# Output of a DFT surrogate for materials that may not exist (not first-principles results)

We ran ML-r²SCAN+rVV10 on a PdBi<sub>2</sub> contact to 1L-ZrSe<sub>3</sub> and found that its unrelaxed work of separation is 0.64 J/m².
When a Rh(001) coating on AlN(11−20) is calculated with ML-r²SCAN+rVV10 with HSE06 band edges, the electron barrier is 3.32 eV.
We ran ML-r²SCAN with hybrid band edges on amorphous B0.7Si0.3O1P0.43 on 4H-SiC (remark: a learned potential made the glass; this method failed a lab check) and found that its electron barrier is 2.69 eV.
We ran ML-r²SCAN on Rb<sub>3</sub>Gd(PO<sub>4</sub>)<sub>2</sub> [P-3m1, No. 164] and found that its shear modulus is 28.8 GPa.